# Values estimated by a neural network (not simulated directly)

amorphous In47Sb8Se45
functional: ML-r2SCAN+rVV10
remark: a learned potential made the glass
Young's modulus: 37.3 GPa

Ga₂O₃-SiO₂-GeO₂ glass (37 mol% Ga₂O₃ and 23.3 mol% GeO₂, balance SiO₂)
functional: ML-r2SCAN+rVV10
remark: a learned potential made the glass
Young's modulus: 76 GPa